Rough figures, taken from calculations and perturbed at random.

Q: What is the approximate r2SCAN meta-GGA acceptor ionization energy (0/-1) for arsenic at a substitutional site adjacent to beryllium at a substitutional site (As_C–Be_C) in cubic C (Fd-3m)? A: 1.98 eV.
The CBO (second layer − the first layer) for the InP/InAs heterojunction, (110) orientation, at the in-plane lattice constant of InP, according to approximate HSE06 + spin-orbit coupling, is -0.6 eV.
Approximate r2SCAN+rVV10 puts the work of separation W_sep for Au(111) bonded to ScN(001) (rock salt structure) (remark: this method failed its lab check) at about 1.48 J/m².
What does approximate PBE0 give for the binding energy of the complex for (Va_Al–H_i)× formed from Va_Al′ + H_i• (positive if bound) of a vacancy of Al next to interstitial H in theta-Al2O3 (C2/m)? 1.51 eV.
Our approximate r2SCAN+rVV10 with HSE06 band edges estimate of the CBO (top layer − the bottom layer) for a vertical SbI3/phosphorene heterostructure of monolayers is about -0.22 eV.
In the case of the C(110) [Fd-3m]/LiZnN(110) [F-43m] interface, the CBO (film − the substrate) from approximate r2SCAN+rVV10 with HSE06 band edges is 4.40 eV.
For the (-3/-4) charge transition level below the CBM for a tungsten-for-hafnium substitution adjacent to a native oxygen interstitial (W_Hf–O_i) in monoclinic HfO2 (remark: the host may rearrange around W_Hf–O_i(-3); the host may rearrange around W_Hf–O_i(-4)), the approximate HSE06 hybrid DFT value is about 0.0 eV.
This section concerns Al migration by the vacancy mechanism in Ir (Fm-3m, fcc, on Ir's site, paired with a vacancy of Ir), whose diffusivity activation energy EA in approximate r2SCAN meta-GGA is 4.03 eV.
